Estimates, from a fitted model

We take the ML-estimated fundamental gap of Re3S4Cl to be 1.7 eV.
Input parameters for H18Au3C4N9F13: ML-estimated band gap = 4.2 electron volts
tetragonal Pr2Be2SiO7 (P-421m) possesses an ML-estimated band-gap energy of 5.57 electron volts.
Panel (b): Na2In1.8Ga0.2GeSe6, room-temperature ML-estimated band-gap energy 2.25 electron-volts.
The room-temperature ML-estimated band gap energy for InFe(BiO3)2 is approximately 1.1 eV.
One useful number: GaAs0.98Sb0.02 has an ML-estimated band gap of 1.50 eV.
Table 1. Selected properties of I-42d Rb0.02Ag0.98AlS2. ML-estimated band gap: 3.38 electronvolts
Working with KRbLa8Se13? Remember its ML-estimated bandgap is 2.21 eV.